Machine-learning estimates, not calculations

orthorhombic Pd$_{3}$B(001) on a cubic TiN(100) substrate / ML-predicted r2SCAN+rVV10 / work of separation per unit area 2 J m⁻²
rhombohedral CrI$_{3}$(0001) on a rhombohedral KYS$_{2}$(0001) substrate / ML-predicted r2SCAN+rVV10 / work of separation per unit area 0.27 J m⁻²
P42/mnm V8N(100) on Ia-3 Lu2O3(110) / ML-predicted r2SCAN+rVV10 (remark: this method failed a lab check: work of separation) / work of separation per unit area 2.1 J m⁻²
cubic Sr$_{3}$SnO(100) on a trigonal CaMg$_{2}$As$_{2}$(0001) substrate / ML-predicted r2SCAN+rVV10 (remark: this method failed a lab check: work of separation) / work of separation per unit area 1.07 J m⁻²
P4/mmm FePt(101) on Pm-3m PrMg(111) / ML-predicted r2SCAN+rVV10 / work of separation per unit area 3.41 J m⁻²
P6/mmm YbSi2(11-20) on Fm-3m Rb2TeCl6(100) / ML-predicted r2SCAN+rVV10 (remark: this method failed a lab check: work of separation) / work of separation per unit area 0.33 J m⁻²
Pm-3m AuZn(100) on P63/mmc BN(0001) / ML-predicted r2SCAN+rVV10 (remark: this method failed a lab check: work of separation) / work of separation per unit area 0.46 J m⁻²
tetragonal SrTiN$_{2}$(001) on a tetragonal HgI$_{2}$(001) substrate / ML-predicted r2SCAN+rVV10 / work of separation per unit area 0.48 J m⁻²
cubic YPd$_{3}$(110) on a cubic Rh(110) substrate / ML-predicted r2SCAN+rVV10 / work of separation per unit area 3.72 J m⁻²
cubic LaCd(110) on a cubic Rh$_{2}$P(111) substrate / ML-predicted r2SCAN+rVV10 / work of separation per unit area 2.79 J m⁻²
tetragonal AuBr(001) on a cubic SiC$_{2}$N$_{4}$(100) substrate / ML-predicted r2SCAN+rVV10 / work of separation per unit area 0.3 J m⁻²
W(100) [Im-3m] on a rhombohedral Ti$_{8}$C$_{5}$(01-12) substrate / ML-predicted r2SCAN+rVV10 / work of separation per unit area 6.25 J m⁻²
tetragonal TaMoN(001) on a tetragonal Ni$_{2}$B(211) substrate / ML-predicted r2SCAN+rVV10 / work of separation per unit area 2.55 J m⁻²
hexagonal La(0001) on an orthorhombic BaZnOS(010) substrate / ML-predicted r2SCAN+rVV10 (remark: this method failed a lab check: work of separation) / work of separation per unit area 0.92 J m⁻²
monoclinic CoGe(001) on an orthorhombic BaH$_{2}$(100) substrate / ML-predicted r2SCAN+rVV10 (remark: this method failed a lab check: work of separation) / work of separation per unit area 2.11 J m⁻²
orthorhombic MoGe$_{2}$(001) on a cubic Li$_{3}$Sb(110) substrate / ML-predicted r2SCAN+rVV10 (remark: this method failed a lab check: work of separation) / work of separation per unit area 1.87 J m⁻²
cubic TiN(100) on a rhombohedral Sr$_{3}$V$_{2}$O$_{8}$(0001) substrate / ML-predicted r2SCAN+rVV10 (remark: this method failed a lab check: work of separation) / work of separation per unit area 0.81 J m⁻²
hexagonal Ti$_{2}$AlN(10-10) on an orthorhombic InVO$_{4}$(010) substrate / ML-predicted r2SCAN+rVV10 (remark: this method failed a lab check: work of separation) / work of separation per unit area 1.88 J m⁻²
Fd-3m ScNi2(111) on Pnma TlAgTe(001) / ML-predicted r2SCAN+rVV10 (remark: this method failed a lab check: work of separation) / work of separation per unit area 2.32 J m⁻²
P-31m Ta2N(0001) on P-3m1 BaMg2As2(0001) / ML-predicted r2SCAN+rVV10 (remark: this method failed a lab check: work of separation) / work of separation per unit area 2.07 J m⁻²
monoclinic Te$_{2}$O$_{5}$(100) on a cubic K$_{2}$O(111) substrate / ML-predicted r2SCAN+rVV10 / work of separation per unit area 0.98 J m⁻²
cubic Ti$_{3}$AlN(100) on a TaN(11-20) [P-62m] substrate / ML-predicted r2SCAN+rVV10 / work of separation per unit area 4.2 J m⁻²
monoclinic V$_{2}$O$_{5}$(001) on a hexagonal PbI$_{2}$(0001) substrate / ML-predicted r2SCAN+rVV10 / work of separation per unit area 0.17 J m⁻²
hexagonal NbB$_{2}$(0001) on an orthorhombic CoB(001) substrate / ML-predicted r2SCAN+rVV10 / work of separation per unit area 6.62 J m⁻²